Rough figures, taken from calculations and perturbed at random

{"compound": "hafnon (hafnium silicate)", "system": "defect pair of a Si-on-Hf antisite and a Hf monovacancy", "method": "approximate DFT-HSE06", "remark": "the host may rearrange around Si_Hf–v_Hf(+3); the host may rearrange around Si_Hf–v_Hf(+2)", "transition level above valence band (+3/+2) [eV]": 0.57}
{"compound": "theta-Al2O3", "space_group": "C2/m", "system": "Ga on Al's site next to a vacancy of Al", "method": "approximate DFT-HSE06", "remark": "Ga_Al–v_Al(-3) may not be converged", "transition level above valence band (-2/-3) [eV]": 1.88}